Approximate values from a learned model for real and hypothetical materials:

ML-DFT-HSE06 run on monoclinic TiBa2F8 (C2/m, no. 12) finished: ε_∞ = 2.3
ML-DFT-r2SCAN run on orthorhombic TiO(CO3) (P2_12_12_1, no. 19) (remark: without LO-TO splitting) finished: maximum zone-center phonon frequency (no LO-TO splitting) = 1671 cm-1
ML-DFT-r2SCAN run on orthorhombic YZr2Co4Pd2In3 (Immm, no. 71), (100)-oriented surface finished: workfunction = 4.1 eV
ML-r2SCAN+rVV10 with HSE06 band edges run on F-43m AlAs(110) on Pna21 MgGeN2(010) finished: valence band offset (film relative to the substrate) = 1.6 eV
ML-r2SCAN+rVV10 run on monoclinic AuO2 (C2, no. 5), (Au_O + O_Au) defect complex, charge: 0 finished: formation energy of a close antisite pair = 3.1 eV
ML-HSEsol run on Li2Sb2HSe2O12F (Imm2) finished: predicted energy band gap = 4.3 eV
ML-r2SCAN+rVV10 with HSE06 band edges run on cubic DyH2(111) on orthorhombic Cu2MgSiSe4(010) (remark: this method failed a lab check; 4f levels left out) finished: electron Schottky barrier = 0.4 eV
ML-r2SCAN+rVV10 run on Al2SeS2 (C2/m) finished: hole eff. mass = 1.1 mₑ
ML-DFT-r2SCAN run on tetragonal Ni2PdAu (P4/mmm, no. 123) finished: plasma frequency ω_p = 6.0 eV
ML-DFT-r2SCAN run on tetragonal BiHf2F11 (I4/mcm, no. 140) finished: effective mass of electrons = 2.0 mₑ
ML-DFT-r2SCAN run on Ge4Co3Al (P4/mmm) finished: bulk modulus = 152 GPa
ML-r2SCAN+rVV10 with HSE06 band edges run on cubic Pd(100) on orthorhombic CaCl2(100) (remark: this method failed a lab check) finished: electron Schottky barrier = 3.5 eV
ML-r2SCAN with HSE06 band edges run on palmierite-type Ba3(PO4)2, substitutional F on the O site (FO), at the defect's most favorable μ limit (remark: further charges may be stable) finished: formation energy (E_F = E_g/2) = 1.2 eV
ML-r2SCAN and r2SCAN+rVV10 run on Sr2BiBr (R-3m) finished: static ε_r = 13
ML-HSE06 with spin–orbit coupling run on InxGa1−xAs (x = 0.4375)/In0.0625Al0.9375As0.5625Sb0.4375 heterojunction on In0.1875Al0.8125As(001) (remark: this method failed a lab check) finished: conduction band offset (second layer relative to the first layer) = 0.6 eV
ML-r2SCAN+rVV10 run on hexagonal MoTe2(0001) with a tetragonal Sr2TiO4(001) overlayer, lattice match 2 (remark: this method failed a lab check) finished: interface separation energy = 0.4 J/m^2
ML-DFT-r2SCAN run on RuGa on β-Ga2O3(001) finished: interfacial energy σ = 1.4 J/m^2
ML-DFT-r2SCAN run on W host with H solute at T = 800 K finished: grain boundary segregation free energy = -1.4 eV
ML-DFT-r2SCAN run on monoclinic Y4Ir3Ga (Pm, no. 6), (101)-oriented surface finished: surface energy per unit area = 1.3 J/m^2
ML-DFT-r2SCAN run on Sn (I41/amd), dilute Mn solute finished: impurity solution energy relative to its pure element = 0.5 eV
an ML model of a dielectric-dependent hybrid with spin–orbit coupling run on Sr0.5Pb0.5Sn0.5Ti0.5O3/PbSnO3 heterojunction on PrScO3(001) (remark: this method failed a lab check) finished: conduction band offset (second layer relative to the first layer) = -0.8 eV
ML-DFT-r2SCAN run on Ba3Mn4Ge4 (Immm) finished: ΔE_f = -0.4 eV/atom
ML-r2SCAN+U+rVV10 run on Rb2Cu2Cl5 (Ima2) finished: plasma frequency ω_p = 1.3 eV
ML-r2SCAN+U run on trigonal AgNiCrF6 (P-31c, no. 163), (0001)-oriented surface, from the bulk band edges finished: E_vac − E_VBM = 5.8 eV